# Properties predicted by machine learning for real and hypothetical materials (not first-principles results)

P21/m NbSe3(001) on Fm-3m HfO2(111) | ML-r2SCAN+rVV10 with HSE06 band edges (remark: this method failed a lab check) | n-type SBH 2.7 eV
AlCr$_4$SiS$_8$(1 0 0) surface (No. 4) | ML-r2SCAN+rVV10 | surface energy γ 0.6 J m⁻²
WGa (No. 123) | ML-DFT-r2SCAN | shear modulus G 89 GPa
RbNdS$_2$ (10-14) [R-3m]/Cs$_2$O (0001) [R-3m] heterojunction | ML-r2SCAN+rVV10 with HSE06 band edges (remark: 4f levels left out) | VBO (film − the substrate) -2.4 eV
NaTi$_3$ReRu$_2$AlSn (No. 119) | ML-DFT-r2SCAN | shear modulus G 48 GPa
Sc$_4$CS$_3$ (No. 139) | ML-optB86b-vdW | formation energy from the elements -1.8 eV atom⁻¹
CdGa$_2$GeAs$_4$ (No. 121) | ML-GW (G0W0 from HSE06) | estimated band gap 0.9 eV
Mg$_2$La contact on InAlAs$_2$ (110) | ML-DFT-r2SCAN | interfacial energy per unit area (γ$_{int}$) -1.2 J m⁻²
Y$_{12}$ZnCu$_7$Ni$_6$Pd$_6$ (No. 221) | ML-DFT-r2SCAN | estimated band gap 0.0 eV
Al$_2$Ge$_2$O$_7$ (No. 15), N$_{Ge}$ center | ML-r2SCAN with HSE06 band edges (remark: further charges may be stable) | (+/0) CTL above the VBM 2.4 eV
CaSnF$_6$ (01-12) [R-3]/SrS (100) [Fm-3m] heterojunction | ML-r2SCAN+rVV10 with HSE06 band edges | VBO (film − the substrate) -5.6 eV
Au3Pd (Pm-3m) | ML-DFT-r2SCAN | estimated band gap 0.0 eV
SrAg$_5$ (0001) [P6/mmm] on top of MgGeO$_3$ (11-1) [C2/c] | ML-r2SCAN+rVV10 (remark: this method failed a lab check) | work of separation 1.1 J m⁻²
1L-WSSe (Se side down) on an Ag (111) electrode | ML-r2SCAN+rVV10 with HSE06 band edges (remark: this method failed a lab check) | n-type SBH 0.7 eV
AlVZn$_3$Ag$_2$O$_8$ (No. 33) | ML-DFT-r2SCAN | ε$_s$ 9
RbThSe2F (P21/m), F migration by the interstitial mechanism, charge: -1, path: the easiest | ML-r2SCAN+rVV10 on a learned potential's paths | diffusion barrier 0.5 eV